Sc3Ni2Ag9 (Immm) by ML-DFT-r2SCAN -> ħω_p 3.8 eV
titanium tin oxide (TiSnO2) (P21) by ML-r2SCAN+U -> ħω_p 4.5 eV
titanium molybdenum silicide (TiMoSi2) (P4/nmm) by ML-DFT-r2SCAN -> ħω_p 3.2 eV
SrCuO (P4/nmm) by ML-DFT-r2SCAN -> ħω_p 3.3 eV
intermetallic Co5Ga6 (Immm) by ML-DFT-r2SCAN -> ħω_p 3.0 eV
Mn4Ir9Pt9Au2 (P4/mmm) by ML-DFT-r2SCAN -> ħω_p 4.1 eV
SrFeTa2Co4 (Cmcm) by ML-DFT-r2SCAN -> ħω_p 2.0 eV
ordered SrMg0.25Zn0.75 (Pmm2) by ML-DFT-r2SCAN -> ħω_p 3.6 eV
Ca2Pt4AuSb3 (P-4m2) by ML-DFT-r2SCAN -> ħω_p 4.3 eV
Ba6GeP3S2 (C2/m) by ML-DFT-r2SCAN -> ħω_p 1.2 eV
sodium beryllium nitride (NaBe5N4) (R3m) by ML-r2SCAN, from the Fermi surface -> direction-averaged plasma frequency 2.3 eV
intermetallic Al4Zn5Co16Ni15 (Cmmm) by ML-DFT-r2SCAN -> ħω_p 4.4 eV